Estimates for ideal, clean interfaces

rhombohedral NaLuS2(0001)/cubic BeTe(110) interface by estimated r2SCAN+rVV10 → work of separation 0.22 J/m²
cubic BaS(100)/tetragonal ZnSnSb2(100) interface by estimated r2SCAN+rVV10 → work of separation 0.28 J/m²
hexagonal Ti3AlC2(0001)/tetragonal OsAl2(101) interface by estimated r2SCAN+rVV10 (remark: this method failed a lab check: work of separation) → work of separation 3.81 J/m²
tetragonal Ti5Te4(110)/cubic Co2MnSn(111) interface by estimated r2SCAN+rVV10 → work of separation 2.32 J/m²
cubic ZrMo2(100)/cubic KBr(100) interface by estimated r2SCAN+rVV10 (remark: this method failed a lab check: work of separation) → work of separation 0.68 J/m²
Pnma Fe3C(110) on P6/mmm TiB2(10-11) by estimated r2SCAN+rVV10 → work of separation 4.19 J/m²
cubic Ir(110)/rhombohedral KHoS2(0001) interface by estimated r2SCAN+rVV10 (remark: this method failed a lab check: work of separation) → work of separation 0.67 J/m²
F-43m GaSb(111)B on Fm-3m LiI(111) by estimated r2SCAN+rVV10 → work of separation 0.42 J/m²